ML estimates for real and hypothetical materials (not calculations)

We ran ML-DFT-r2SCAN on Sb2O2Se (space group Pnnm) and found that its clamped-ion dielectric permittivity ε(∞) is 8.1.

When the (101) surface plane of RbZn₄As₃ (space group P4/mmm, #123) is calculated with ML-r2SCAN+rVV10, the E_surf is 0.51 J m⁻².